Machine-learning estimates for real and hypothetical materials (not first-principles results).

cadmium zirconium oxide (CdZrO3) (R-3, No. 148)
functional: ML-r2SCAN
optical dielectric constant calculated with r2SCAN: 4.41

CaGe2P2Sb2Zn (Cc, No. 9)
functional: ML-r2SCANh
optical permittivity ε_opt: 12.3

calcium aluminum vanadium oxide (Ca2AlVO5) (P21/c, No. 14)
functional: ML-r2SCAN+U and HSE06
optical permittivity ε_opt: 3.71

C14H19NO2 (P21)
functional: ML-r2SCAN and r2SCAN+rVV10
optical permittivity ε_opt: 2.64

lithium lead indium oxide (LiPbInO4) (P4322, No. 95)
functional: ML-PBEsol
optical permittivity ε_opt: 4.88

rubidium lithium lead oxide (Rb3LiPb2O4) (Pna21, No. 33)
functional: ML-r2SCAN
optical permittivity ε_opt: 3.67

Ca4O22OsP4Ti3 (I-4, No. 82)
functional: ML-HSE06
optical permittivity ε_opt: 3.61

N2O3SiY2Zn (I4cm, No. 108)
functional: ML-r2SCAN
optical dielectric constant calculated with r2SCAN: 4.76

Ag3KS6SbTa (P212121, No. 19)
functional: ML-r2SCAN and r2SCAN+rVV10
optical permittivity ε_opt: 5.88

CuHo3Se7Si (Pm, No. 6)
functional: ML-r2SCAN
optical dielectric constant calculated with r2SCAN: 7.80

Al2CaS6Si (P4/ncc, No. 130)
functional: ML-r2SCAN and r2SCAN+rVV10
optical permittivity ε_opt: 4.54

neodymium nickel iridium oxide (Nd2NiIrO6) (P21/c, No. 14)
functional: ML-HSE06
optical permittivity ε_opt: 5.56